Surrogate-model predictions for materials that may not exist (not simulated directly).

We ran ML-r²SCAN on SrCa2Ge3Te3O18 (space group P312) (temperature: 300) and found that its isotope-pure κph at T = 300 K, averaged over directions (BTE, r2SCAN) is 8 W/m-K. We ran ML-r²SCAN on Ca3Zn2Al9 (space group Immm) and found that its B0 is 63 GPa.